# Machine-learning estimates for real and hypothetical materials

Formula, Symmetry, System, Method, Remark, Result
tetragonal Ca5Zn2Ga, I4/mcm, "Zn_Ga–Ga_Zn double antisite, charge: 0", ML-r2SCAN, -, close anti-site pair energy 0.2 eV
rhombohedral ZrTiZn2, R-3m, (10-14) face, ML-RPBE, -, RPBE ΔE_ads(*S) -3.1 eV
trigonal La5Zr5N4, P-3m1, -, ML-r2SCAN, -, estimated bandgap 0.0 eV
rhombohedral magnesium carbonate (MgCO3), R-3c, Mg-site Cu, ML-HSE06, further charges may be stable, acceptor level (0/-) above E_v 3.9 eV
BaMoO3(100) (Pm-3m) on a RuO2(110) (P42/mnm) substrate, -, -, ML-r²SCAN+rVV10, this method failed a lab check, work of separation (WoS) 2.6 J m⁻²
Ti3V3AsP, C2/m, (100) surface, ML-r2SCAN, -, vacuum work function 3.8 eV
Ti host with Co solute at T = 850 K, -, -, ML-r2SCAN, -, segregation free energy at grain boundaries (ΔF_seg) -0.7 eV
LaNbO4(22-1) (C2/c) on an Ag2SO4(111) (Fddd) substrate, -, -, ML-r²SCAN+rVV10, this method failed a lab check, work of separation (WoS) 1.1 J m⁻²
Si(CN2)2, Pn-3m, "C and N on each other's sites, charge: 0", ML-r2SCAN, -, close anti-site pair energy 2.8 eV
cubic nickel (Ni), I-43m, dilute Ag dopant, ML-r2SCAN, -, E_sol relative to the pure solute element 1.2 eV
AuCu/GaAs(100) Schottky junction, -, -, ML-r²SCAN with HSE06 band edges, this method failed a lab check, n-type Schottky barrier 0.7 eV
rhombohedral TlInO3, R3c, (11-20) face, ML-r2SCAN, -, valence band maximum below the vacuum level 6.9 eV
amorphous Hf0.4Co0.37B0.23 alloy, -, -, ML-r2SCAN, a learned potential made the glass, density (d) 11.8 g cm⁻³
SrPdSbP, I4/mmm, -, ML-r2SCAN, -, estimated bandgap 0.0 eV
tetragonal LaWO4, P4/nbm, -, ML-r²SCAN+U, without LO-TO splitting, highest phonon wavenumber at q = 0 (without LO–TO splitting) 822 cm^-1
AgLi2AsO4, I-42m, -, ML-r2SCAN, without LO-TO splitting, highest phonon wavenumber at q = 0 (without LO–TO splitting) 787 cm^-1
Al0.8125Ga0.1875As/GaAs0.9375Sb0.0625 on GaAs(001), -, -, ML-HSE06 with spin–orbit coupling, this method failed a lab check, conduction band lineup (second layer measured from the first layer) -0.2 eV
ZnGa2, Fm-3m, "Ga and Zn on each other's sites, charge: 0", ML-r2SCAN, -, close anti-site pair energy 0.2 eV
amorphous Ga0.78Si0.22 alloy, -, -, ML-HSE06, a learned potential made the glass, estimated bandgap without tail states 2.0 eV
orthorhombic germanium (Ge), Cmmm, (100) face, an ML model of the study of adsorption in HSE06+D4 (starting from r²SCAN's structures), -, adsorption energy of oxygen from HSE06 with the D4 dispersion correction 0.5 eV
HfTiMoO7, Cmcm, -, ML-r2SCAN, without LO-TO splitting, highest phonon wavenumber at q = 0 (without LO–TO splitting) 966 cm^-1
platinum (Pt), -, dilute Ti dopant, ML-r2SCAN, -, E_sol relative to the pure solute element -4.1 eV
monoclinic Ca3Al2P4, C2/c, P vacancy defect, ML-DD-RSH-CAM, further charges may be stable, donor level (+/0) above E_v 1.5 eV
Cmce LaOS(110) on Fm-3m NaI(110), -, -, ML-r²SCAN+rVV10 with HSE06 band edges, -, valence band lineup (film measured from the substrate) 1.7 eV